Surrogate-model predictions

Crystal; Symmetry; System; Method; Remark; Result
Si; -; complex of a substitutional P impurity and a Na interstitial; ML-predicted hybrid DFT (HSE06); -; pairing energy (energy released on pairing) for P_Si⁺ + Na_i⁺ + 2 e⁻ ⇌ (P_Si-Na_i)⁰ 0.07 eV
α-Al2O3; R-3c; Al on O's site next to La on Al's site; ML-estimated hybrid DFT (HSE06); shallow levels aren't counted; (5+/3+) defect level above the top of the valence band 2.53 eV